Machine-learning estimates (not first-principles results).

We ran ML-HSE on Sr2ScO3F (space group I4mm) and found that its optical dielectric constant is 3.26.
We ran ML-r²SCAN on the YPt2/BAs(001) interface and found that its interfacial energy γ is 0.47 J m-2.
We ran ML-r²SCAN on the (01-12) surface of SrLa2O3S (space group R3m) (from the bulk band edges) and found that its ionization energy is 4.80 eV.
We ran ML-r²SCAN on a (110)-oriented NiSr2Sc6 surface (space group Fm-3m) and found that its E_surf is 0.85 J m-2.
We ran ML-r²SCAN on Al2VPd (space group Pmn21) and found that its incompressibility is 133 GPa.
When Mo(110) on a WSi2(001) (molybdenum disilicide structure) substrate is calculated with ML-r2SCAN+rVV10 (remark: this method failed a lab check), the ideal work of separation (W_sep) is 4.73 J m-2.
When SmSiBO5 (space group Pbam) is calculated with ML-r²SCAN, the ΔE_f is -3.17 eV atom⁻¹.
We ran ML-r²SCAN on AsLiSe2 (space group P212121) and found that its m_e* is 0.61 m_e.
When B4AsP3 (space group Pmn21) is calculated with ML-r²SCAN, the average linear thermal expansion coefficient at 300 K is 3.8 ppm/°C.
When Th2CuLaN4 (space group Cmcm) is calculated with ML-r²SCAN, the ΔE_f is -1.48 eV atom⁻¹.
When a pair of Ir_Ta and Ta_Ir antisite defects in Ir2Sc9Ta (space group P4/mmm) (charge: 0) is calculated with ML-r²SCAN, the total energy change on exchanging the positions of two nearby atoms is 0.02 eV.
We ran ML-r2SCAN+rVV10 on Ba3Li2Ac2La2S10 (space group P1) and found that its rigidity modulus is 27.7 GPa.
When S in dilute solid solution in bcc lanthanum is calculated with ML-r²SCAN, the impurity solution energy relative to its pure element is -2.83 eV.
We ran ML-r2SCAN on a learned potential's paths on Ge vacancy (V_Ge) diffusion in Ge8BiAs7 (space group F-43m) (ion charge: 3, path: the easiest) and found that its migration barrier is 1.13 eV.
When Te0.88Mg0.12O1.88 glass is calculated with ML-r²SCAN (remark: a learned potential made the glass), the static relative permittivity ε_r is 21.1.
We ran ML-r²SCAN on Li2Sr3Ba7Ge9 (space group P3) and found that its incompressibility is 31.0 GPa.